Properties predicted by machine learning for materials that may not exist (not simulated directly).

GeRb3S8Ta3 (space group F-43m)
functional: ML-r2SCAN shifted to the HSE06 gap
predicted onset energy in excess of the band gap E_g: 0.128 eV

CaCl6Cs4 (space group R-3c)
functional: ML-r2SCAN+rVV10 shifted to the HSE06 gap
predicted onset energy in excess of the band gap E_g: 0.090 eV

Cl2I3Na2Rb3 (space group I4/mmm)
functional: ML-r2SCAN+rVV10 shifted to the HSE06 gap
predicted onset energy in excess of the band gap E_g: 0.086 eV

MgGe4Se5 (space group P-3)
functional: ML-r2SCAN+rVV10 shifted to the HSE06 gap
predicted onset energy in excess of the band gap E_g: 0.365 eV